# Learned estimates of DFT results for known or invented materials (not first-principles results)

Calculations on SnSe(010) (Cmcm) covered by hexagonal NbSe₂(0001) with ML-r²SCAN+rVV10 with HSE06 band edges (remark: this method failed a lab check) yield an n-type Schottky barrier height of 0.60 eV. With ML-r²SCAN+rVV10 with HSE06 band edges, we obtain for monoclinic Nb₂O₅(100) covered by fcc Au(111) (remark: this method failed a lab check) an n-type Schottky barrier height of 0.34 eV. With ML-r²SCAN+rVV10 with HSE06 band edges, we obtain for hexagonal WS₂(0001) covered by cubic LuMg(111) (remark: this method failed a lab check) an n-type Schottky barrier height of 0.52 eV. Calculations on tetragonal MnO₂(100) covered by cubic TaC(100) with ML-r²SCAN+rVV10 with HSE06 band edges (remark: this method failed a lab check) yield an n-type Schottky barrier height of 0.30 eV. Calculations on cubic ZnS(100) covered by tetragonal MnIr(110) with ML-r²SCAN+rVV10 with HSE06 band edges (remark: this method failed a lab check) yield an n-type Schottky barrier height of 1.94 eV. With ML-r²SCAN+rVV10 with HSE06 band edges, we obtain for cubic CsPbCl₃(100) covered by fcc Au(110) (remark: this method failed a lab check) an n-type Schottky barrier height of 0.99 eV. Calculations on pyrochlore La₂Zr₂O₇(110) covered by hexagonal V₂AlC(0001) with ML-r²SCAN+rVV10 with HSE06 band edges (remark: this method failed a lab check) yield an n-type Schottky barrier height of 1.55 eV. With ML-r²SCAN+rVV10 with HSE06 band edges, we obtain for Fm-3m ThN(100) on P21/c Ca3WO6(001) (remark: this method failed a lab check) an n-type Schottky barrier height of 0.37 eV.